In La2SeF4, ML-estimated refractive index n is 2.0.